Surrogate-model predictions

Pm-3m TiIr3(100) on Fd-3m YNi2(100) / ML-estimated r2SCAN+rVV10 / work of separation W_sep 4.3 J/m^2
NaRhO2(10-14) on top of Ba2BiSbO6(01-12) / ML-estimated r2SCAN+rVV10 / work of separation W_sep 0.8 J/m^2
film of La(111) on Pb-terminated PbTiO3(100) / ML-estimated r2SCAN+rVV10 (remark: this method failed a lab check: a work of adhesion's change between two substrates) / work of separation W_sep 1.4 J/m^2
Sc3InN(111) on top of Yb(110) / ML-estimated r2SCAN+rVV10 / work of separation W_sep 2 J/m^2
Bi4Se3(0001) on top of Pt3Ge2(001) / ML-estimated r2SCAN+rVV10 / work of separation W_sep 0.9 J/m^2
Be(0001) on top of Bi2S3(100) / ML-estimated r2SCAN+rVV10 (remark: this method failed a lab check: work of separation) / work of separation W_sep 0.6 J/m^2
Ti3Ge(101) on top of YB6(111) / ML-estimated r2SCAN+rVV10 / work of separation W_sep 3 J/m^2
NbRuSb(110) on top of La2Zr2O7(110) / ML-estimated r2SCAN+rVV10 / work of separation W_sep 1.3 J/m^2
Ti2N(110) on top of Rb2HgO2(110) / ML-estimated r2SCAN+rVV10 (remark: this method failed a lab check: work of separation) / work of separation W_sep 2.1 J/m^2
NbSe2(0001) on top of NiF2(100) / ML-estimated r2SCAN+rVV10 (remark: this method failed a lab check: work of separation) / work of separation W_sep 0.3 J/m^2
MnIr(110) on top of V3Sb(111) / ML-estimated r2SCAN+rVV10 / work of separation W_sep 4.5 J/m^2
Mg2Sn(110) on top of ScTaO4(010) / ML-estimated r2SCAN+rVV10 / work of separation W_sep 0.7 J/m^2
film of Mo(110) on N-terminated tungsten carbide-structured TaN(0001) / ML-estimated r2SCAN+rVV10 (remark: this method has passed no lab check, and failed one on pairs that react) / work of separation W_sep 5.7 J/m^2
Fe2B(001) on top of Zn(0001) / ML-estimated r2SCAN+rVV10 / work of separation W_sep 3.1 J/m^2
RbLuS2(10-14) on top of NdCuS2(001) / ML-estimated r2SCAN+rVV10 / work of separation W_sep 0.5 J/m^2
CaZnF4(101) on top of AlInN2(100) [wurtzite (11-20)] / ML-estimated r2SCAN+rVV10 / work of separation W_sep 2 J/m^2